Surrogate-model predictions

[ML-estimated HSE06 hybrid DFT] Si (elemental silicon), Ge-Pt pair (Ge_{Si}–Pt_{Si}) (remark: shallow levels aren't counted): charge-state transition level (0/+1) referenced to the VBM = 0.34 eV
[ML-predicted HSE06 hybrid DFT] 4H-carborundum, Al-N pair (Al_{Si}–N_{i}) (remark: shallow levels aren't counted): charge-state transition level (-2/-1) referenced to the VBM = 2.65 eV
[estimated HSE06 hybrid DFT] monoclinic hafnium dioxide, C-Cr pair (C_{O}–Cr_{i}) (remark: shallow levels aren't counted): charge-state transition level (-1/0) referenced to the VBM = 3.78 eV